Values estimated by a neural network (not calculations).

ML-r2SCAN+rVV10 with HSE06 band edges run on Pd (111)/Dy₂O₃ (110) contact (remark: this method failed a lab check; 4f levels left out) finished: Schottky barrier Φ_n = 2.79 eV
ML-HSE06 run on GeSe₃S (space group Pa3̄), Se_Ge defect (remark: further charges may be stable) finished: donor level (+1/0) above E_v = 0.37 eV
ML-r2SCAN run on Ba₆Sc₄Pt₅Se₃S₂ (space group Pc), (1 0 2̄)-oriented surface finished: surface energy per unit area = 0.58 J/m2
ML-r2SCAN run on Ge11S14 (space group Amm2) finished: valence-band hole effective mass = 0.94 m_0
ML-r2SCAN run on Ra3C11S2 (space group C2/m) finished: predicted band gap E_g = 0.00 eV
ML-r2SCAN run on Si (space group Im3̄m), dilute Fe solute finished: ΔH_sol (elemental solute reference) = 0.40 eV
ML-HSE06 run on InN (space group P6₃mc), S_N defect (remark: further charges may be stable) finished: donor level (+1/0) above E_v = 0.64 eV
ML-PBEsol run on Mg₁₄CdCuAg₁₄Pb₂ (space group Fm3̄m) finished: electrical resistivity at 300 K = 9.7 μΩ cm
ML-HSE06+SOC run on InGaSb (In fraction 0.25)–MgTe heterointerface on GaSb(001) (remark: this method failed a lab check) finished: E_c(MgTe) - E_c(In₀.₂₅Ga₀.₇₅Sb) = 0.96 eV
ML-HSE06 run on CdGa₂Te₄ (space group I4̄) finished: predicted band gap E_g = 1.92 eV
ML-r2SCAN run on crystalline ReTiC₂/a-ZrO₂ interface (remark: a learned potential made the glass) finished: rigid work of separation = 1.65 J/m2
an ML model of a dielectric-dependent hybrid+SOC run on LaGa₀.₅Lu₀.₅O₃–KNbO₃ heterointerface on LaScO₃(001) (remark: this method failed a lab check) finished: E_c(KNbO₃) - E_c(LaGa₀.₅Lu₀.₅O₃) = -3.75 eV
ML-r2SCAN run on NaCoO₂ (space group R3̄m), (101̄4)-oriented surface, from the bulk band edges finished: valence band maximum below the vacuum level = 4.35 eV
ML-HSE06 run on SrMgIn₂O₅ (space group C2/m), (4 0 3̄)-oriented surface, from the bulk band edges finished: valence band maximum below the vacuum level = 6.38 eV
ML-r2SCAN run on VAu₂/ZnO (0001) finished: interface energy per unit area = -0.05 J/m2
ML-r2SCAN+rVV10 run on film of Zr₅Si₃ (101̄0) on ZnP₂ (001) (remark: this method failed a lab check) finished: work per unit area to separate the interface into two free surfaces = 2.44 J/m2